Surrogate-model predictions

- Pm-3m TiIr3(100) on Fd-3m HfMo2(100): estimated r2SCAN+rVV10 work of separation 6.07 J m-2
- Cmcm SrSn (010)/Im-3m Li (110) interface: estimated r2SCAN+rVV10 work of separation 0.73 J m-2
- CuPd(110) on C-ended Ti3AlC(111) (antiperovskite structure): estimated r2SCAN+rVV10 (remark: this method has passed no lab check, and failed one on pairs that react) work of separation 3.82 J m-2
- F-43m AlAs(111)A on Fm-3m Na2S(111): estimated r2SCAN+rVV10 work of separation 0.6 J m-2
- Pnma Co2Si(100) on I4/mmm NbPd3(001): estimated r2SCAN+rVV10 work of separation 5.11 J m-2
- Re (0001)/Li3PO4 (110) interface: estimated r2SCAN+rVV10 (remark: this method failed a lab check: a work of adhesion's change between two substrates) work of separation 0.67 J m-2
- P4/nmm HfSiS(001) on P4/mbm YB4(001): estimated r2SCAN+rVV10 work of separation 1.45 J m-2
- Cu (111)/Mo2B (101) interface: estimated r2SCAN+rVV10 (remark: this method has passed no lab check, and failed one on pairs that react) work of separation 3.6 J m-2
- La (111)/Y-terminated YB2 (11−21) interface: estimated r2SCAN+rVV10 (remark: this method has passed no lab check, and failed one on pairs that react) work of separation 1.83 J m-2
- Fm-3m Th (111)/I4/mmm Cs2HgO2 (110) interface: estimated r2SCAN+rVV10 (remark: this method failed a lab check: work of separation) work of separation 3 J m-2
- Imm2 Cu2GeTe3 (101)/P63mc InN (0001)A interface: estimated r2SCAN+rVV10 (remark: this method failed a lab check: work of separation) work of separation 2.32 J m-2
- P63/mmc Tc(0001) on Fm-3m Cu(110): estimated r2SCAN+rVV10 work of separation 3.65 J m-2
- Fm-3m TbAs (100)/F-43m LiAlGe (110) interface: estimated r2SCAN+rVV10 (remark: this method failed a lab check: work of separation) work of separation 1.11 J m-2
- I4/mcm Hf2Si (101)/P6222 CrSi2 (10-10) interface: estimated r2SCAN+rVV10 (remark: this method failed a lab check: work of separation) work of separation 4.52 J m-2
- Fm-3m Au(110) on P-3m1 Ta2C(0001): estimated r2SCAN+rVV10 work of separation 3.92 J m-2
- P63/mmc V2GaC (0001)/Fm-3m Au (111) interface: estimated r2SCAN+rVV10 work of separation 4.52 J m-2
- P42/mnm MoO2 (100)/Cmcm CaTi2O4 (010) interface: estimated r2SCAN+rVV10 work of separation 2.23 J m-2
- Fm-3m Co2MnAl (111)/Fd-3m LuIr2 (111) interface: estimated r2SCAN+rVV10 work of separation 4.77 J m-2
- P63/mmc TiSe (10-10)/P6/mmm YCu5 (10-10) interface: estimated r2SCAN+rVV10 work of separation 1.68 J m-2
- F-43m InP(111)A on F-43m AlAs(111)A: estimated r2SCAN+rVV10 work of separation 1.63 J m-2
- Mg(0001) on NiSi(011) (MnP structure): estimated r2SCAN+rVV10 (remark: this method has passed no lab check, and failed one on pairs that react) work of separation 2.24 J m-2
- R-3 CaSnO3 (10-14)/Ia-3 La2O3 (110) interface: estimated r2SCAN+rVV10 work of separation 1.46 J m-2
- Cd(0001) on NiSi2(111) (fluorite structure): estimated r2SCAN+rVV10 (remark: this method has passed no lab check, and failed one on pairs that react) work of separation 1.29 J m-2
- P6/mmm SrPd5 (10-10)/P6/mmm ScB2 (11-20) interface: estimated r2SCAN+rVV10 work of separation 4.65 J m-2